Surrogate-model predictions

With estimated DFT-r2SCAN, we obtain for chromium hopping between interstitial positions in GaAs (charge state +2) a migration barrier of 0.63 eV.
Calculations on hafnium hopping between interstitial positions in Cu$_2$O (Pn$\bar{3}$m, No. 224) (cuprite, charge state +2) with ML-estimated DFT-r2SCAN yield a migration barrier of 0.93 eV.
With ML-DFT-r2SCAN, we obtain for Ga migration by the interstitial mechanism in In2O3 (Ia-3) (bixbyite, charge +3) a migration barrier of 1.03 eV.
Calculations on W migration by the vacancy mechanism in SiC (P63mc) (4H, on C's site, paired with a vacancy of C, charge -1) with ML-predicted DFT-r2SCAN yield a migration barrier of 3.99 eV.
With ML-predicted DFT-HSE06, we obtain for iodine hopping between interstitial positions in La$_2$O$_3$ (P$\bar{3}$m1, No. 164) (hexagonal, charge state +1) a migration barrier of 1.05 eV.
Calculations on carbon hopping between interstitial positions in HfSiO$_4$ (I4$_1$/amd, No. 141) (zircon-type, charge state +2) with surrogate DFT-r2SCAN yield a migration barrier of 1.76 eV.
Calculations on yttrium-vacancy-assisted migration of yttrium-site manganese in Y$_2$O$_3$ (Ia$\bar{3}$, No. 206) (bixbyite, charge state -4) with ML-estimated DFT-r2SCAN yield a migration barrier of 2.2 eV.
With ML-predicted DFT-r2SCAN, we obtain for K migration by the interstitial mechanism in ZrO2 (P42/nmc) (tetragonal, charge +1) a migration barrier of 1.66 eV.